Provenance: each value below was estimated by a machine-learned model emulating the named method, and none was calculated or measured. Some random noise has been added.

For WB(110) (α-MoB type) covered first with Cl at 13.4 atoms per nm² and then with Sn(100) (remark: not checked against measurements), the interfacial work of separation expected from ML-predicted DFT-r2SCAN is 1.1 J m⁻².
We report the ML-predicted r2SCAN+rVV10 relaxed work of adhesion for the CoAl(110)/ZrSi(111) (FeB type) boundary decorated with a sheet density of 1.0e15 H atoms per cm² (remark: this method has passed no lab check, and failed one on pairs that react) as 2.2 J m⁻².
We consider an interface holding O at a coverage of 1/3 ML between TiN(001) and TiO2-terminated SrTiO3(001) (cubic perovskite type) (remark: this method failed a lab check: a work of adhesion's change between two substrates), for which the ML-predicted r2SCAN+rVV10 interfacial work of separation (both surfaces relaxed, impurity retained by the one that binds it more strongly) is 0.9 J m⁻².
The table lists the ML-predicted r2SCAN+rVV10 relaxed separation energy per unit area for Bi(0001) in contact with Ta2C(01-12) (anti-CdI2 type) across an interface containing 2.9e14 atoms/cm² of Cl (remark: this method has passed no lab check, and failed one on pairs that react) as 1.20 J m⁻².
